Output of a DFT surrogate for materials that may not exist.

At the ML-r2SCAN level, Na2S2O3 [P2_1/c, no. 14] shows a mean lattice thermal conductivity with one isotope of each element at 300 K by the Boltzmann equation in r2SCAN of 1.08 W/(m K).
At the ML-HSE06 level, RbAg2BiCl6 [R3] shows an estimated band gap of 3.79 eV.
According to an ML model of a learned potential, a-Al2O3–TiO2–Y2O3 (29.6 mol% Al2O3, 51.9 mol% TiO2, 18.5 mol% Y2O3) has a density of 4.15 g/cm³.
At the ML model of the study of a defect (r2SCAN+rVV10, against HSE06's band edges, with one trapped carrier's self-interaction removed) level, Sb on Sc's site in RbScTe2 [R-3m] (remark: further charges may be stable) shows a defect's formation energy in mid-gap, under the growth that favours it of 0.83 eV.
According to ML-r2SCAN, Ti2MnB4 [Immm, no. 71] has an estimated band gap of 0.00 eV.
At the ML-r2SCAN+rVV10 with HSE06 band edges level, the MoSSe monolayer (Se side down)/As (01-12) interface (remark: this method failed a lab check) shows an electron barrier of 0.83 eV.
According to ML-r2SCAN, V3Bi deposited on ZrO2, interfacial oxygen 2 nm⁻² (remark: a learned potential made the glass; this method failed a lab check) has an effective work function of 4.05 eV.
At the ML-r2SCAN level, a dilute Fe dopant in Hf [P6_3/mmc, no. 194] shows a heat of solution from its element of 1.12 eV.
According to ML-DD-RSH-CAM, N_O in Sr3As6O6N8 [P-3, no. 147] (remark: further charges may be stable) has a transition level above valence band (+1/0) of 1.21 eV.
According to ML-r2SCAN+rVV10 with HSE06 band edges, Pbca HfO2(011) on R-3m Sb2Te2Se(0001) has a valence offset (film less substrate) of -2.46 eV.
At the ML-r2SCAN level, Tb3CF5 [C2/c, no. 15] shows a hole mass of 3.8 m_e.
According to ML-r2SCAN+rVV10, double-layer ReBr2 (remark: this method failed a lab check) has a work of separation of 0.236 J/m².
At the ML-r2SCAN level, CaLa2Ga9 [Aea2, no. 41] shows a plasma frequency of 3.57 eV.
According to ML-r2SCAN, without spin-orbit coupling, averaged at 300 K, over all directions, MgGa4O7 [C2/c, no. 15] has a mean hole mass of 3.14 mₑ.
According to ML-r2SCAN+U, CuBe4AlO6 [R-3m] has an estimated band gap of 3.47 eV.
At the ML-r2SCAN level, MnNiAlSn [F-43m, no. 216] shows a plasma frequency of 5.26 eV.